Approximate values from a learned model.

[ML-DFT (r2SCAN)] Zn2Cr4CN (P-3m1): predicted bandgap = 0.00 eV
[ML-DFT (r2SCAN)] intermetallic Y3Cu2In (P4/mmm): predicted bandgap = 0.00 eV